Learned estimates of DFT results for materials that may not exist (not calculations):

We ran ML-r2SCAN meta-GGA on Tc2FeSn3 (Cmmm) and found that its estimated band gap is 0.00 eV.

We ran ML-r²SCAN+rVV10 on tetragonal CaYGaSnO6 (I4_1/a, tetragonal) and found that its bulk modulus is 164 GPa.

We ran ML-HSE06+SOC on Al0.4375Ga0.5625Sb/AlSb (substrate: InP(001)) (remark: this method failed a lab check) and found that its hole barrier from the first layer into the second is 0.28 eV.

When rhombohedral FeBSe3 (R-3, rhombohedral) is calculated with ML-r2SCAN meta-GGA, the electronic permittivity by r2SCAN is 15.5.

When C12H16ReN5O2S (P-1) is calculated with ML-r²SCAN+rVV10, the formation energy is -0.14 eV per atom.

We ran ML-r²SCAN+rVV10 with HSE06 band edges on a face-centered cubic Au(110)/orthorhombic inverse perovskite Sr3SiO(100) Schottky contact (remark: this method failed a lab check) and found that its electron barrier is 0.75 eV.

When interstitial Al in AlScTe3 (Cmcm) is calculated with ML-r²SCAN+rVV10 with HSE06 band edges (remark: further charges may be stable), the transition level above valence band (+1/0) is 0.84 eV.

When SrZr0.75Sn0.25O3/Ba0.5Ca0.5Zr0.25Hf0.75O3 on BaZr0.75Sn0.25O3(001) is calculated with an ML model of a dielectric-dependent hybrid+SOC (remark: this method failed a lab check), the hole barrier from the first layer into the second is -0.03 eV.